Within ML-HSE06+SOC, the In0.3125Al0.4375Ga0.25N/AlN heterojunction, (0001) orientation, at the in-plane lattice constant of In0.25Ga0.75N (remark: this method failed a lab check) is found to have an E_c(AlN) - E_c(In0.3125Al0.4375Ga0.25N) of 1.52 eV.